{"formula": "Mg2TeSe", "sg": "P3m1, trigonal", "case": "Gd(Mg)", "xc": "ML-hybrid DFT (HSE06)", "remark": "further charges may be stable; 4f levels left out", "(+1/0) charge transition level above the VBM [eV]": 2.5}
{"formula": "In2AlN3", "sg": "Cmc21, orthorhombic", "case": "O(N)", "xc": "ML-hybrid DFT (HSE06)", "remark": "further charges may be stable", "(+1/0) charge transition level above the VBM [eV]": 2.1}
{"formula": "BeGeP2", "sg": "Pna21", "case": "interstitial Be", "xc": "ML-r²SCAN with HSE06 band edges", "remark": "further charges may be stable", "(+1/0) charge transition level above the VBM [eV]": 1.2}
{"formula": "Ca2SnO4", "sg": "I4/mmm, tetragonal", "case": "Sn(i)", "xc": "ML-r²SCAN with HSE06 band edges", "remark": "further charges may be stable", "(+1/0) charge transition level above the VBM [eV]": 3.8}
{"formula": "LaCrO4Br", "sg": "P-1, triclinic", "case": "V(O)", "xc": "ML-r²SCAN with HSE06 band edges", "remark": "further charges may be stable", "(+1/0) charge transition level above the VBM [eV]": 1.7}
{"formula": "K2ScCuP2", "sg": "P-4m2, tetragonal", "case": "S(P)", "xc": "ML-DD-RSH-CAM", "remark": "further charges may be stable", "(+1/0) charge transition level above the VBM [eV]": 1.9}
{"formula": "Cd5OS4", "sg": "I-4m2", "case": "Ga on Cd's site", "xc": "ML-hybrid DFT (HSE06)", "remark": "further charges may be stable", "(+1/0) charge transition level above the VBM [eV]": 1.7}
{"formula": "C8H8Cu2N8", "sg": "P21/c", "case": "N vacancy", "xc": "ML-DD-RSH-CAM", "remark": "further charges may be stable", "(+1/0) charge transition level above the VBM [eV]": 3.1}
{"formula": "La12WSeO24", "sg": "Pbam", "case": "N on O's site", "xc": "ML-hybrid DFT (HSE06)", "remark": "further charges may be stable", "(+1/0) charge transition level above the VBM [eV]": 1.3}
{"formula": "Ga3O3N", "sg": "R-3m, rhombohedral", "case": "Ga(N)", "xc": "ML-r²SCAN with HSE06 band edges", "remark": "further charges may be stable", "(+1/0) charge transition level above the VBM [eV]": 3.1}
{"formula": "Y2TeAsPSe6S", "sg": "Pm, monoclinic", "case": "V(Te)", "xc": "ML-DD-RSH-CAM", "remark": "further charges may be stable", "(+1/0) charge transition level above the VBM [eV]": 0.6}
{"formula": "LaAlTe2", "sg": "P21/c, monoclinic", "case": "Cr(Te)", "xc": "ML-r²SCAN with HSE06 band edges", "remark": "further charges may be stable", "(+1/0) charge transition level above the VBM [eV]": 0.2}
{"formula": "KEu(SO4)2", "sg": "P-1, triclinic", "case": "S(Eu)", "xc": "ML-hybrid DFT (HSE06)", "remark": "further charges may be stable", "(+1/0) charge transition level above the VBM [eV]": 1.5}
{"formula": "SrBiAgSe2S", "sg": "Cmcm, orthorhombic", "case": "V(Bi)", "xc": "ML-hybrid DFT (HSE06)", "remark": "further charges may be stable", "(+1/0) charge transition level above the VBM [eV]": 0.4}
{"formula": "GeSiS4", "sg": "I-4", "case": "As on S's site", "xc": "ML-hybrid DFT (HSE06)", "remark": "further charges may be stable", "(+1/0) charge transition level above the VBM [eV]": 1.0}
{"formula": "LuZnGaO4", "sg": "R3m, rhombohedral", "case": "Ga(Lu)", "xc": "ML-DD-RSH-CAM", "remark": "further charges may be stable", "(+1/0) charge transition level above the VBM [eV]": 1.5}